Estimates for ideal, clean interfaces

According to estimated r2SCAN+rVV10, cubic Ag2O(100) on top of tetragonal SnO2(110) has a separation work of 1.4 J m-2. According to estimated r2SCAN+rVV10, tetragonal CuInS2(110) on top of tetragonal CuGaSe2(110) has a separation work of 1.2 J m-2.